Machine-learning estimates for real and hypothetical materials (not calculations)

GaAs0.0625P0.375Sb0.5625/In0.9375Al0.0625As on GaP0.6875Sb0.3125(110); ML-HSE06 + spin-orbit coupling (remark: this method failed a lab check); valence band offset of GaAs$_{0.0625}$P$_{0.375}$Sb$_{0.5625}$ with respect to In$_{0.9375}$Al$_{0.0625}$As: 0.18 eV
LiAc$_2$InS$_5$ [Cmc2$_1$], neutral sulfur vacancy, S-rich conditions; ML-r2SCAN+rVV10; E$_f$: 2.60 eV
Sc$_2$ThN$_3$ [P$\bar{3}$m1], (Th_Sc + Sc_Th) defect complex, charge: 0; ML-r2SCAN; total energy change on exchanging the positions of two nearby atoms: -0.07 eV
Rb9ZnCu2Te2O4 [P41212]; ML-r2SCAN+rVV10; bulk modulus B: 22.7 GPa
monolayer PtSe2 on Td-MoTe2; ML-r2SCAN+rVV10; rigid work of separation: 0.28 J/m^2
trifluoroborane (BF$_3$) [R$\bar{3}$c], (12$\bar{3}$2)-oriented surface, from the bulk band edges; ML-HSE06; ionization potential: 11.90 eV
tungsten telluride (WTe$_2$) [P6$_3$/mmc], iodine dopant on a tellurium site, under the most favorable growth conditions for the defect; ML-r2SCAN+rVV10 with HSE06 band edges (remark: further charges may be stable); formation energy ΔE$_f$ with the Fermi level at the center of the bandgap: 1.77 eV
SnGe$_2$Te$_3$ [R$\bar{3}$]; ML-r2SCAN; predicted energy gap: 0.39 eV